Mg2ZnO3 in P-3m1, No. 164, point defect Li_i by an ML model of the study of a defect (r2SCAN, against HSE06's band edges, with one trapped carrier's self-interaction removed) (remark: further charges may be stable) -> defect formation energy E_f (EF at midgap, most favorable chemical potentials) 2.0 eV
RbBS3 in P21/c, No. 14, point defect As_S, in the growth limit that most favours this defect by ML-r2SCAN with HSE06 band edges (remark: further charges may be stable) -> E_form (EF at midgap) 1.0 eV
CaHfO3 in I4/mcm, interstitial Pd by an ML model of the study of a defect (r2SCAN, against HSE06's band edges) (remark: further charges may be stable) -> defect formation energy E_f (EF at midgap, most favorable chemical potentials) 4.6 eV
Ag2HgGeS4 in Pc, No. 7, point defect Li_Hg, in the growth limit that most favours this defect by ML-r2SCAN with HSE06 band edges (remark: further charges may be stable) -> E_form (EF at midgap) 0.2 eV
Zn5Sb2Te4 in Pnma, No. 62, point defect H_i by an ML model of the study of a defect (r2SCAN+rVV10, against HSE06's band edges) (remark: further charges may be stable) -> defect formation energy E_f (EF at midgap, most favorable chemical potentials) 1.4 eV
GaAl3P4 in P-43m, No. 215, point defect Fe_Al by an ML model of the study of a defect (r2SCAN, against HSE06's band edges) (remark: further charges may be stable) -> defect formation energy E_f (EF at midgap, most favorable chemical potentials) 1.5 eV
TlErP2Se6 in P21, No. 4, point defect Cr_Er, in the growth limit that most favours this defect by ML-r2SCAN+rVV10 with HSE06 band edges (remark: further charges may be stable) -> E_form (EF at midgap) 0.7 eV
Ca5SnO6 in P-3m1, No. 164, point defect H_i by an ML model of the study of a defect (r2SCAN, against HSE06's band edges) (remark: further charges may be stable) -> defect formation energy E_f (EF at midgap, most favorable chemical potentials) 1.4 eV
Ag2SnTeSe2 in Cmc21, No. 36, point defect Sb_Sn, in the growth limit that most favours this defect by ML-r2SCAN+rVV10 with HSE06 band edges (remark: further charges may be stable) -> E_form (EF at midgap) 0.6 eV
Cu2HgGeS4 in Pmn21, No. 31, point defect Ru_Cu, in the growth limit that most favours this defect by ML-r2SCAN with HSE06 band edges (remark: further charges may be stable) -> E_form (EF at midgap) 2.3 eV
GaAl4P5 in Imm2, No. 44, point defect Zn_P, in the growth limit that most favours this defect by ML-r2SCAN with HSE06 band edges (remark: further charges may be stable) -> E_form (EF at midgap) 2.8 eV
Rb2Se2 in P-62m, No. 189, point defect H_i, in the growth limit that most favours this defect by ML-r2SCAN+rVV10 with HSE06 band edges (remark: further charges may be stable) -> E_form (EF at midgap) 0.8 eV
InAl4Sb5 in Imm2, No. 44, point defect H_i, in the growth limit that most favours this defect by ML-r2SCAN+rVV10 with HSE06 band edges (remark: further charges may be stable) -> E_form (EF at midgap) 1.5 eV
AgInW3O8 in P3m1, No. 156, point defect V_Ag, in the growth limit that most favours this defect by ML-r2SCAN with HSE06 band edges (remark: further charges may be stable) -> E_form (EF at midgap) 0.0 eV
CuZn2GaS4 in I-42m, Mg on Ga's site, in the growth that favours it most by ML-r2SCAN with HSE06 band edges (remark: further charges may be stable) -> E_form (EF at midgap) 0.1 eV
Sc2GeO5 in P21/c, No. 14, point defect H_i by an ML model of the study of a defect (r2SCAN, against HSE06's band edges) (remark: further charges may be stable) -> defect formation energy E_f (EF at midgap, most favorable chemical potentials) 0.7 eV